Estimates, from a fitted model

# ML-estimated formation enthalpy [eV/atom]; ML-estimated bulk modulus [GPa]; ML-estimated thermal conductivity [W/(m K)]; ML-estimated highest Raman-active frequency [cm-1]; ML-estimated volume per atom [Å³]
AgH (silver monohydride) (Fm-3m), 0.19, 57, 4.10, 984, 11.18